Calculated results with some random noise added

We ran approximate HSE06 on C substituting for O paired with Ti substituting for Hf in monoclinic HfO2 [P2_1/c] and found that its ε(+2/-2) − Ev is 3.32 eV.
When Si substituting for B paired with a B vacancy defect in hexagonal BN is calculated with approximate HSE06 (remark: Si_B–v_B(+1) has rearranged away from the named sites), the ε(+1/0) − Ev is 2.25 eV.
We ran approximate HSE06 on O substituting for N paired with Zn substituting for Al in w-AlN (remark: at or just beyond a band edge in HSE06) and found that its ε(0/-2) − Ev is 6.25 eV.
When a vacancy of S next to a vacancy of S in 2H-MoS2 [P63/mmc] is calculated with approximate HSE06 (remark: v_S–v_S(-3) has its parts in two layers; v_S–v_S(-4) has its parts in two layers; v_S–v_S(-4) may not be converged; at or just beyond a band edge in HSE06), the ε(-3/-4) − Ev is 1.65 eV.
When P substituting for Si paired with Y substituting for Hf in tetragonal HfSiO4 [I4_1/amd] is calculated with approximate HSE06, the ε(0/-2) − Ev is 6.34 eV.
We ran approximate HSE06 on S substituting for O paired with a F interstitial in alpha-quartz SiO2 and found that its ε(0/-1) − Ev is 3.93 eV.
We ran approximate HSE06 on Ta on Zr's site next to interstitial O in monoclinic ZrO2 [P21/c] (remark: Ta_Zr–O_i(+1) is lower with its parts further apart) and found that its ε(+2/+1) − Ev is 1.34 eV.
We ran approximate HSE06 on C substituting for O paired with an O vacancy defect in beta-Ga2O3 (remark: the host may rearrange around C_O–v_O(+4)) and found that its ε(+4/+2) − Ev is 1.58 eV.